Properties predicted by machine learning for materials that may not exist (not first-principles results).

When triclinic NaTbTe2S6 (P-1) is calculated with ML-r2SCAN, the elastic constant (C12) is 18 GPa. When Ba25Mg4In2W3 (Cmmm) is calculated with ML-r2SCAN, the elastic constant (C12) is 7 GPa. When monoclinic CuAg2F4 (C2/m) is calculated with ML-r2SCAN, the elastic constant (C12) is 54 GPa. We ran ML-r2SCAN on trigonal YBiO2S (P3m1) and found that its elastic constant (C12) is 82 GPa. We ran ML-r2SCAN on tetragonal La2Zn (P4/mmm) and found that its elastic constant (C12) is 20 GPa. When Pt3IrPd2Sn3 (P-62m) is calculated with ML-r2SCAN, the elastic constant (C12) is 163 GPa. We ran ML-r2SCAN on monoclinic Gd2MgGe6 (C2/m) and found that its elastic constant (C12) is 48 GPa. When hexagonal Hf6OsAs2 (P-62m) is calculated with ML-r2SCAN, the elastic constant (C12) is 114 GPa.